The following values are all machine-learning estimates of the named functional's results, rather than calculations or measurements. Some random noise has been added.

For reference, the ML-r2SCAN interfacial segregation energy (energy at the preferred interface site, taking the semiconductor interior as zero) for Sn substituting for Si in the interfacial region of V/SiGe(001) (remark: an idealized interface) is -0.1 eV.
The entry for an interface between RhGe and Si(001) containing interstitial Mo (remark: an idealized interface) records the ML-r2SCAN minimum segregation energy (interface minus semiconductor interior, at the most favourable site) as -3.1 eV.
Applied to one Zr atom in an interstitial position placed at the CoSi2 (fluorite type)-on-Ge(110) interface (remark: an idealized interface), ML-r2SCAN gives the segregation energy (negative when the best interface site is more stable than a site inside the semiconductor) as about -3.4 eV.
Using ML-r2SCAN, we find that the interfacial segregation energy for substitutional In on the Si site at the boundary between Si(110) and a film of Ti3Ir (remark: an idealized interface) is about -1.16 eV.
Note on interstitial Ag at the interface of LaPd3 on Si(001) (remark: an idealized interface): interface segregation energy (lowest-energy interface site minus semiconductor bulk site) with ML-r2SCAN is -2.5 eV.
The ML-r2SCAN data give the dopant segregation energy (best interface site relative to the semiconductor interior, negative if the interface is preferred) for the vanadium interstitial at the junction of TiAl2 and Si(110) (remark: an idealized interface) as about -2.5 eV.
In this work, the segregation energy (best interface site versus semiconductor bulk, negative values favour pile-up) for the Nb interstitial at the junction of TiSi2 and Ge(110) (remark: an idealized interface) at the ML-r2SCAN level is -2.9 eV.
ML-r2SCAN best-site segregation energy (interface minus semiconductor interior) for substitutional In on the Si site placed at the Zr5Ge3-on-Si(001) interface (remark: an idealized interface): about -2.6 eV.
[ML-r2SCAN] The segregation energy (minimum dopant energy over interface sites minus its energy within the semiconductor) for one O atom in an interstitial position at the amorphous Sn0.6Zn0.4O1.6/Si(001) interface (remark: an idealized interface; a learned potential made the glass) is -1.65 eV.
For the PdBi2/SiGe(110) heterointerface hosting Sc at an interstitial site (remark: an idealized interface), ML-r2SCAN gives the segregation energy per dopant atom as -2.60 eV.
With exchange and correlation described by ML-r2SCAN, the dopant segregation energy (positive if the dopant prefers the semiconductor interior to every interface site) for a single Ga atom replacing Si sitting between the Rh film and the Si(111) surface (remark: an idealized interface) is -1.0 eV.
We consider the Nb interstitial at the plane of contact between Ca5Ge3 (relaxed from COD 1525750) and Si(110) (remark: an idealized interface), for which the ML-r2SCAN segregation energy (dopant energy at the best interface site minus that inside the semiconductor) is -0.68 eV.
The ML-r2SCAN functional places the segregation energy for In occupying one Si site at the interface between Mo and SiGe(001) (remark: an idealized interface) at -1.44 eV.
For a system consisting of Na at an interstitial site sitting between the RhGe film and the Si(001) surface (remark: an idealized interface), the ML-r2SCAN dopant segregation energy is -2.36 eV.
Property: segregation energy; system: the Sb-on-Si substitution at an interface site in the Lu/SiGe(001) stack (remark: an idealized interface); ML-r2SCAN value: -1.00 eV.
ML-r2SCAN puts the segregation energy (minimum dopant energy over interface sites minus its energy within the semiconductor) for one Be atom in place of a host Si atom in the interfacial region of MgY (relaxed from COD 1539461)/SiGe(001) (remark: an idealized interface) at -1.2 eV.
The ML-r2SCAN result for the segregation energy (energy change on moving the dopant from inside the semiconductor to its most stable interface site) of As substituting for Si sitting between the PdSn4 (relaxed from COD 1536196) film and the Si(110) surface (remark: an idealized interface) is -1.12 eV.
